Estimates, from a fitted model

# ML-estimated formation enthalpy [eV per atom]; ML-estimated volume per atom [Å³]
ScH₃ -0.52, 7.72
Rb₂NiH₄ -0.24, 19.54
CuH2 0.13, 7.43
SrNdAl₃ -0.44, 24.4
SrCu(CO₃)₂ -1.90, 11.93
Mo₂.₄Pt₁.₆ -0.25, 15.27
RbAgTe -0.70, 33.2
V₀.₉₇Cr₀.₀₃N₀.₉₁ -1.13, 8.95
La₂Mn₃Te₂ -0.93, 24.7
Be2Ru -0.35, 9.59
La6Sn3S14 -1.78, 22.7
Sm₃Cd -0.22, 29.9
La₂Cu₁₇ -0.09, 14.43
Sr₃Ca₂O₇ -2.71, 15.09
Cs₃Ta₈O₂₁ -2.99, 15.31
NaHgCl3 -1.28, 25.9